A fitted model's guesses for materials that may not exist (not simulated directly)

When O on the Se site (O_Se) in LaGaSe₂ in R3̄m is calculated with an ML model of the study of a defect (r2SCAN+rVV10, against HSE06's band edges) (remark: further charges may be stable), the defect's formation energy in mid-gap, under the growth that favours it is 1.2 eV.
When NbRh₃/InGaP₂(110) is calculated with ML-r2SCAN with HSE06 band edges (remark: this method failed a lab check), the electron barrier is 0.8 eV.
When germanium dissolved at low concentration in bct In is calculated with ML-r²SCAN, the heat of solution from its element is 0.7 eV.
We ran ML-r²SCAN on HfCu₂As₂ in P3̄m1 and found that its shear modulus is 47 GPa.
We ran ML-r2SCAN with HSE06's shift on amorphous 37Ga₂O₃-63SiO₂ (mol%) (remark: a learned potential made the glass; this method failed a lab check) and found that its predicted Tauc gap is 4.4 eV.
When the InGaAs (In fraction 0.5)/Hg₀.₁₂₅Mg₀.₈₇₅S₀.₃₇₅Se₀.₆₂₅ heterojunction on a (001) Hg₀.₃₇₅Mg₀.₆₂₅S substrate is calculated with ML-HSE06 with spin–orbit coupling (remark: this method failed a lab check), the hole barrier from the first layer into the second is 1.6 eV.
We ran ML-r2SCAN+rVV10 and HSE06 on Na₆ZnSe₄ in Cmme and found that its electronic permittivity is 3.9.
We ran ML-DD-RSH-CAM on In on the Cd site (In_Cd) in Cu₂CdSiSe₂S₂ in C2 (remark: further charges may be stable) and found that its transition level above valence band (+1/0) is 2.0 eV.